Machine-learning estimates for real and hypothetical materials

We ran ML-HSE on a carbon-for-oxygen substitution in triclinic Ba3Nb2O2(PO4)4 [P-1, no. 2] (remark: further charges may be stable) and found that its transition level above valence band (+1/0) is 3.34 eV.
When O vacancy in SrAl2O4 [Pnma] is calculated with ML-r²SCAN with HSE06 band edges (remark: further charges may be stable), the transition level above valence band (+1/0) is 4.26 eV.
We ran ML-HSE on a vacant oxygen site in monoclinic Sr2MgUO6 [C2/m, no. 12] (remark: further charges may be stable) and found that its transition level above valence band (+1/0) is 3.21 eV.
We ran ML-r²SCAN+rVV10 with HSE06 band edges on a promethium-for-calcium substitution in trigonal CaMg2Bi2 [P-3m1, no. 164] (remark: further charges may be stable; 4f levels left out) and found that its transition level above valence band (+1/0) is 1.01 eV.
When the arsenic self-interstitial in tetragonal ordered Ga0.5Al0.5As [I-42d, no. 122] is calculated with ML-r²SCAN with HSE06 band edges (remark: further charges may be stable), the transition level above valence band (+1/0) is 0.78 eV.
When an arsenic-on-aluminum antisite in cubic ordered Ga0.25Al0.75As [P-43m, no. 215] is calculated with ML-HSE (remark: further charges may be stable), the transition level above valence band (+1/0) is 1.10 eV.
When a rhodium-for-tin substitution in tetragonal ZnSnP2 (zinc tin phosphide) [I-42d, no. 122] is calculated with ML-DD-RSH-CAM (remark: further charges may be stable), the transition level above valence band (+1/0) is 0.30 eV.
We ran ML-r²SCAN with HSE06 band edges on a molybdenum-for-vanadium substitution in monoclinic AlV3O9 [C2/c, no. 15] (remark: further charges may be stable) and found that its transition level above valence band (+1/0) is 3.07 eV.